Estimates for ideal, clean interfaces

Crystal; Functional; Remark; Work of separation [J/m²]
Co2MnSi(211) [Fm-3m] grown on Pd3Sn(111) [Pm-3m]; ML-predicted r2SCAN+rVV10; -; 3.37
Pb(111)/rhombohedral trifluoride-type AlF3(11−20) interface; ML-predicted r2SCAN+rVV10; this method failed a lab check: a work of adhesion's change between two substrates; 0.24
ZrB2(10-11) [P6/mmm] grown on LuNiSb(110) [F-43m]; ML-predicted r2SCAN+rVV10; this method failed a lab check: work of separation; 2.51
Cu3Al(100) [Pmmn] grown on Ag2SO4(001) [Fddd]; ML-predicted r2SCAN+rVV10; this method failed a lab check: work of separation; 1.54
Nd(0001) [P63/mmc] grown on Li(111) [Im-3m]; ML-predicted r2SCAN+rVV10; -; 1.28
Cu(100) [Fm-3m] grown on MnTe(10-10) [P63/mmc]; ML-predicted r2SCAN+rVV10; this method failed a lab check: work of separation; 1.21
I4/mmm NbPd3(112) on Fm-3m YB12(110); ML-predicted r2SCAN+rVV10; -; 3.94
Ta2Se(001) [P4/nmm] grown on SiO2(001) [P41212]; ML-predicted r2SCAN+rVV10; this method failed a lab check: work of separation; 0.87
V3Si(100) [Pm-3n] grown on Ba4Sb2O(001) [I4/mmm]; ML-predicted r2SCAN+rVV10; this method failed a lab check: work of separation; 1.33
La2Pd2O5(100) [P42/m] grown on Sr2Sn(100) [Pnma]; ML-predicted r2SCAN+rVV10; -; 1.19
Ir3Si4(100) [Pnma] grown on Ti2O(01-11) [P-3m1]; ML-predicted r2SCAN+rVV10; -; 3.43
TmOI(001) [P4/nmm] grown on Cs2PbCl6(100) [Fm-3m]; ML-predicted r2SCAN+rVV10; -; 0.15
NaScO2(0001) [R-3m] grown on CuInS2(101) [I-42d]; ML-predicted r2SCAN+rVV10; -; 0.48
LiPb(10-11) [R-3m] grown on NbTe2(20-1) [C2/m]; ML-predicted r2SCAN+rVV10; -; 1.03
ZnCO3(10-14) [R-3c] grown on MgF2(100) [P42/mnm]; ML-predicted r2SCAN+rVV10; -; 0.7
YNi2(110) [Fd-3m] grown on MgAu(100) [Pm-3m]; ML-predicted r2SCAN+rVV10; -; 2.87